Rough figures, taken from calculations and perturbed at random

{"formula": "zinc-blende gallium arsenide", "sg": "F-43m", "case": "interstitial vanadium diffusion, 2+ charge state, unpaired electrons: 3", "xc": "approximate r²SCAN", "migration barrier (in all three dimensions) [eV]": 1.76}
{"formula": "ZnO", "case": "0 state of Si_Zn with a neighbouring V_Zn, wurtzite", "xc": "approximate r2SCAN", "hopping barrier for long-range diffusion (within the (0 0 1) plane) [eV]": 2.67}
{"formula": "bixbyite Sc2O3", "case": "Pt_int(+2)", "xc": "approximate r2SCAN", "migration barrier (in all three dimensions) [eV]": 1.26}
{"formula": "BAs", "case": "mobile interstitial Ti with charge +1, zinc-blende, unpaired electrons: 3", "xc": "approximate r2SCAN", "remark": "If the spin changes on the way, to 1 unpaired electrons, the barrier in r2SCAN could be as low as 2.75 eV; If the spin changes on the way, to 1 unpaired electrons, the barrier in HSE06 could be as low as 2.76 eV", "migration enthalpy (in all three dimensions) [eV]": 3.44}
{"formula": "ZnSe", "case": "diffusing Ni interstitials in charge state 0, zinc-blende", "xc": "approximate HSE06", "rate-limiting migration barrier (in all three dimensions) [eV]": 0.63}
{"formula": "rutile TiO2", "case": "+1 state of mobile interstitial H", "xc": "approximate r2SCAN", "remark": "The test that the top is a first-order saddle didn't settle", "migration energy (along [0 0 1]) [eV]": 0.69}
{"formula": "Ge", "sg": "Fd-3m", "case": "As_Ge-V_Ge pair, q = -2, diamond-cubic, unpaired electrons: 1", "xc": "approximate HSE06", "remark": "At the lowest form or the saddle a carrier is only weakly bound, and spreads over much of the supercell; The program warned of excitonic_instability at the lowest form or on the highest hop, so an electronic state may not be the lowest", "migration barrier (in all three dimensions) [eV]": 0.04}
{"formula": "LaAlO3", "sg": "R-3c", "case": "migration of interstitial carbon, rhombohedral, charge -2", "xc": "approximate r2SCAN", "activation energy for migration (in all three dimensions) [eV]": 1.94}
{"formula": "Si", "case": "interstitial Cl atom in charge state +1, diamond-cubic", "xc": "approximate HSE06", "remark": "The program warned of excitonic_instability at the lowest form or on the highest hop, so an electronic state may not be the lowest; At the highest saddle the closed shell isn't the lowest electronic state", "energy barrier for diffusion (excluding formation) (in all three dimensions) [eV]": 2.71}
{"formula": "InGaZnO4", "sg": "P2/m", "case": "Ge on interstitial sites with charge +2, ordered crystalline", "xc": "approximate HSE06", "diffusion barrier (along [0 1 0]) [eV]": 1.7}